Rough figures, taken from calculations and perturbed at random.

If approximate r²SCAN is used for Cl diffusing interstitially in GaP (1- charge state), the resulting barrier to long-range migration in three dimensions is 0.25 eV.
With approximate HSE, the migration energy barrier Em parallel to the (0 0 1) plane for S migration by the vacancy mechanism in La2O3 (P-3m1, hexagonal, on O's site, paired with a vacancy of O, charge 0) (remark: At the highest saddle the closed shell isn't the lowest electronic state; In r2SCAN a state with 2 unpaired electrons is lower at the lowest form or the saddle, and no path was calculated in it) is about 3.2 eV.
Within the approximate r²SCAN approximation, the barrier to long-range migration in three dimensions for Al diffusing interstitially in GeO2 (P3121, no. 152, α-quartz, 1+ charge state) takes the value 2.57 eV.
In the case of S migration by the vacancy mechanism in Y2O3 (Ia-3, bixbyite, on O's site, paired with a vacancy of O, charge +2), the barrier to long-range migration in three dimensions from approximate r²SCAN is 3.08 eV.
Within approximate HSE, the migration barrier height along [0 0 1] for Pd diffusing interstitially in HfO2 (Pca21, no. 29, polar orthorhombic, 2+ charge state) comes to about 2.16 eV.
The barrier to long-range migration in three dimensions obtained with approximate r²SCAN for Sn diffusing interstitially in Cu2O (Pn-3m, no. 224, cuprite, 2+ charge state) is about 0.60 eV.
The barrier to long-range migration in three dimensions for Pd migration by the interstitial mechanism in LaAlO3 (R-3c, rhombohedral, charge 0), according to approximate r²SCAN, is 0.4 eV.
Here the migration energy barrier Em parallel to the (0 0 1) plane for H diffusing interstitially in La2O3 (P-3m1, no. 164, hexagonal, 1+ charge state) is given by approximate r²SCAN as 0.87 eV.
Based on approximate r²SCAN, the barrier to long-range migration in three dimensions for Pt diffusing interstitially in C (Fd-3m, no. 227, diamond-cubic, neutral charge state) is estimated at 4.0 eV.
With the approximate r²SCAN functional, the barrier to long-range migration in three dimensions for Ag migration by the vacancy mechanism in TiN (Fm-3m, rock-salt, on Ti's site, paired with a vacancy of Ti) works out to about 3.6 eV.
